Estimates, from a fitted model

For each compound: ML-estimated band gap [eV]; ML-estimated shear modulus [gigapascals]; ML-estimated thermal conductivity κ [W/(m K)]; ML-estimated zero-frequency dielectric constant; ML-estimated formation enthalpy [eV/atom]
In1.02Ga0.98HgSe4 (I-4), 1.7 19 1.0 12.7 -0.58
Ca2NbP3O12, 4.1 39 2.6 9.3 -2.90
W0.96Mo0.04I6, 0.77 7.0 0.8 9.8 -0.14
Mn0.92Co0.08O2, 1.1 80 11 20.8 -1.81
MnC2N2O2, 4.6 19 3.7 5.9 -0.76
BaCaTe2O6, 3.7 23 1.4 10.5 -2.16
Mo0.98V0.02Se2, 1.4 33 26 14.0 -0.79
YAsSe3, 1.2 20 1.2 20.7 -1.10
Yb0.92Er0.08I2 (P-3m1, no. 164), 2.6 9 0.8 7.3 -1.73
Zn0.951Cu0.0141S0.6O0.4, 2.8 36 6.5 9.0 -1.32
WSe8Cl6, 1.6 7.4 0.9 8.2 -0.41
AgCl0.7Br0.3, 2.9 8 0.66 11.2 -0.60
As0.9P0.1, 0.59 26 3.7 20.7 0.00
Ga2GePbS6, 2.5 19 1.0 17.1 -0.69
Rb2MgGe3Se8, 2.1 11 0.68 9.1 -0.80
Hg0.5N0.5Br, 3.0 6.4 0.61 10.0 -0.15
AgB3P2S10, 2.8 12 2.0 7.1 -0.41
Lu10Se9S6, 2.5 32 3.4 13.9 -2.16
Y2ZnS4, 2.8 28 3.1 11.6 -1.99
CoCOS2N2, 2.4 11 3.6 5.4 -0.09
Ba0.2Sr0.8Nb2V2O11, 2.1 37 1.9 27.4 -2.78
LuS2 (P2_1/c, no. 14), 1.8 51 2.6 16.3 -1.86
SSi3As3, 1.6 26 4.6 12.2 -0.29
BaNi0.98Ti0.02O3, 1.4 31 3.1 18.2 -1.95